Estimated by a model fitted to DFT

| crystal | functional | remark | ideal work of separation [J m⁻²] |
|---|---|---|---|
| rhombohedral ScAlCO(01-12) with a hexagonal zirconium(10-10) overlayer | ML-predicted r²SCAN+rVV10 | this method failed a lab check: work of separation | 2.35 |
| orthorhombic indium monosulfide (100) with a monoclinic HZO(001) [ferroelectric hafnia (100)] overlayer | ML-predicted r²SCAN+rVV10 | - | 0.67 |
| Pd(001) on BaO-ended BaSnO3(001) (cubic perovskite structure) | ML-predicted r²SCAN+rVV10 | this method failed a lab check: a work of adhesion's change between two substrates | 1.01 |
| hexagonal molybdenum diselenide (0001) with a hexagonal cobalt(10-11) overlayer | ML-predicted r²SCAN+rVV10 | this method failed a lab check: work of separation | 1.13 |
| rhombohedral thallium antimony telluride (0001) with a trigonal tin diselenide (0001) overlayer | ML-predicted r²SCAN+rVV10 | - | 0.27 |
| bcc cesium(100) with a CsCl-type YbIn(100) overlayer | ML-predicted r²SCAN+rVV10 | - | 0.89 |
| B2 HoRh(110) with a hexagonal ZrNi3(0001) overlayer | ML-predicted r²SCAN+rVV10 | - | 3.31 |
| L10 NbIr(101) with an orthorhombic Cu2SnTe3(010) overlayer | ML-predicted r²SCAN+rVV10 | - | 1.87 |
| Pnma HfSi(110) on Pbam Ru5Si3(010) | ML-predicted r²SCAN+rVV10 | - | 4.41 |
| tetragonal CoPt(001) with a β-Mo2N(001) overlayer | ML-predicted r²SCAN+rVV10 | - | 3.66 |
| orthorhombic diniobium carbide (100) with an orthorhombic Ti3B4(001) overlayer | ML-predicted r²SCAN+rVV10 | - | 4.13 |
| fcc platinum(111) with a monoclinic Pt3Si(11-1) overlayer | ML-predicted r²SCAN+rVV10 | - | 3.86 |
| P42/nmc Zn3P2(001) on P4/nmm PbClF(001) | ML-predicted r²SCAN+rVV10 | - | 0.47 |
| bcc niobium(110) with a tetragonal hafnium dihydride (101) overlayer | ML-predicted r²SCAN+rVV10 | - | 3.43 |
| orthorhombic Ir2Si(001) with a body-centered tetragonal indium(110) overlayer | ML-predicted r²SCAN+rVV10 | - | 2.6 |
| P6/mmm YSi2(10-11) on P-3m1 MgI2(0001) | ML-predicted r²SCAN+rVV10 | this method failed a lab check: work of separation | 0.23 |